Machine-learning estimates (not simulated directly):

When β-AlGaO3/β-Ga2O3, coherently strained to (001)-oriented β-Al1.25In0.25Ga0.5O3 is calculated with an ML model of a dielectric-dependent hybrid+SOC (remark: this method failed a lab check), the hole barrier from the first layer into the second is -0.10 eV.